Estimated by a model fitted to DFT

| Compound | Case | Method | Result |
|---|---|---|---|
| 3C-SiC | Ag_C–Li_i | ML-HSE | pair binding energy for Ag_C (q = -3) + Li_i (q = +1) -> (Ag_C-Li_i) (q = -2) (positive means attraction) 2.2 eV |
| baddeleyite-type HfO2 | Ta_Hf–Ti_Hf | estimated HSE | pair binding energy for EF = Ev + Eg/2 (positive means attraction) 0.08 eV |
| β-Ga2O3 | Na_Ga–Sb_Ga | surrogate HSE | pair binding energy for Fermi level at the host's own trapped hole's level (positive means attraction) 0.12 eV |